Task: estimate the ML-DFT-r2SCAN result for the (1 1 0) Na₃MoN₃ surface [No. 63].
Answer: E_vac − E_VBM 2.97 eV

Task: estimate the ML-DFT-r2SCAN result for the (0 1 0) K₂Na₄Pu₃O₁₂ surface [No. 6].
Answer: E_vac − E_VBM 4.38 eV

Q: What does ML-DFT-r2SCAN give for the (150) surface of TlLu7Ta8O32 [C2]?
A: The E_vac − E_VBM is 6.90 eV.

Task: estimate the ML-r2SCAN+U+rVV10 result for the (0 1 0) Lu₂ZrO₅ surface [No. 2].
Answer: E_vac − E_VBM 6.16 eV

Task: estimate the ML-r2SCAN+rVV10 result for the (001) surface of AlAsSe [Pnma].
Answer: E_vac − E_VBM 5.48 eV

Q: What does ML-r2SCAN+rVV10 give for the (0001) PbSrWO₆ surface [No. 163]?
A: The E_vac − E_VBM is 5.41 eV.

Task: estimate the ML-DFT-r2SCAN result for the (0 1 0) barium thioaluminate surface [No. 62].
Answer: E_vac − E_VBM 5.48 eV

Q: What does ML-DFT-r2SCAN give for the (112̄0) LiAc₃Mn₂O₉ surface [No. 164]?
A: The E_vac − E_VBM is 5.97 eV.